Estimates from a network trained on simulations for known or invented materials:

We ran ML-r²SCAN on Ta5Fe4Ga (space group P4/mmm) and found that its estimated energy gap is 0.0 eV.

We ran ML-r²SCAN on ScMo2B6 (space group R-3m) and found that its estimated energy gap is 0.0 eV.

We ran ML-r²SCAN on CdIn2TiO6 (space group R3) and found that its estimated energy gap is 2.7 eV.

We ran ML-r2SCAN+rVV10 on Tl2BaTe2 (space group P-3m1) and found that its estimated energy gap is 1.5 eV.